Approximate values from a learned model (not first-principles results).

At the ML-r2SCAN level, the (100) surface of cubic Cu₇In [Fm3̄m] shows an adsorption energy of C by r2SCAN of 3.28 eV.

At the ML-BEEF-vdW, on RPBE's structures level, the (112) surface of tetragonal UFe₈Al₄ [I4/mmm] shows an adsorption energy of CO by BEEF-vdW of -1.78 eV.

According to ML-RPBE, the (100) surface of tetragonal AlCo₂Ni₃Sb₃ [P4̄m2] has an adsorption energy of N by RPBE of 0.01 eV.

At the ML-RPBE level, the (0001) surface of rhombohedral BaGdO₂ [R3̄m] shows an adsorption energy of C by RPBE of 3.77 eV.

According to ML-r2SCAN, the (111) surface of orthorhombic Sc₄C₅ [Pbam] has an adsorption energy of H by r2SCAN of -1.13 eV.

According to ML-RPBE, the (100) surface of cubic CaMnO₃ [Pm3̄m] has an adsorption energy of H by RPBE of -1.55 eV.

According to an ML model of the study of adsorption in HSE06+D4 (starting from r2SCAN's structures), the (031) surface of orthorhombic HfCoCu₂ [Amm2] has an adsorption energy of N by HSE06+D4 of -1.38 eV.

According to ML-RPBE, the (110) surface of tetragonal Ga₂GeSe [I4̄2d] has an adsorption energy of H by RPBE of 0.28 eV.

At the ML-r2SCAN level, the (011) surface of orthorhombic BaSrAl [Cmcm] shows an adsorption energy of O by r2SCAN of -2.67 eV.

At the ML-r2SCAN level, the (101) surface of tetragonal HfFeGe₂ [P4/nmm] shows an adsorption energy of N by r2SCAN of -1.19 eV.

At the ML-RPBE level, the (0001) surface of Sc5CdGa3N6 [P63/mmc] shows an adsorption energy of N by RPBE of 0.79 eV.

At the ML-RPBE level, the (001) surface of monoclinic HfV₂O₆ [C2/m] shows an adsorption energy of CH3 by RPBE of 0.78 eV.

According to an ML model of the study of adsorption in HSE06+D4 (starting from r2SCAN's structures), the (110) surface of tetragonal Ru₅W₄ [I4/mmm] has an adsorption energy of O by HSE06+D4 of -1.56 eV.

According to an ML model of the study of adsorption in HSE06 (starting from r2SCAN's structures), the (001) surface of tetragonal Ca₂LaGeN [P4/mmm] has an adsorption energy of NH3 by HSE06 of -0.68 eV.

At the ML-r2SCAN level, the (001) surface of Au21PdAl17Te2 [I4mm] shows an adsorption energy of OH by r2SCAN of 0.69 eV.

According to an ML model of the study of adsorption in HSE06+D4 (starting from r2SCAN+rVV10's structures), the (102̄) surface of triclinic CsNiPd₁₄BS₂ [P1] has an adsorption energy of H by HSE06+D4 of -0.69 eV.

According to an ML model of the study of adsorption in HSE06+D4 (starting from r2SCAN's structures), the (101̄1) surface of rhombohedral ThSnO₃ [R32] has an adsorption energy of H by HSE06+D4 of 0.36 eV.

At the ML-r2SCAN level, the (0001) surface of Cu7BaGe [P3m1] shows an adsorption energy of H2O by r2SCAN of -0.79 eV.

According to ML-RPBE, the (130) surface of orthorhombic NaNiPaSe₃ [Cmcm] has an adsorption energy of S by RPBE of -0.57 eV.

At the ML-BEEF-vdW, on RPBE's structures level, the (112̄1) surface of hexagonal ZrNb₂ [P6₃/mmc] shows an adsorption energy of O by BEEF-vdW of -3.17 eV.

At the ML-r2SCAN level, the (11-21) surface of Sc2Ti2Ga2PdAu [P-62m] shows an adsorption energy of S by r2SCAN of -3.39 eV.

According to ML-r2SCAN, the (100) surface of monoclinic Ag₂HfWO₆ [P2₁] has an adsorption energy of CH3 by r2SCAN of 0.74 eV.

According to ML-RPBE, the (001) surface of triclinic AgScZrSnSe₆ [P1] has an adsorption energy of N by RPBE of 1.73 eV.

At the ML-RPBE level, the (100) surface of La3Se4 [I-43d] shows an adsorption energy of CO by RPBE of -1.48 eV.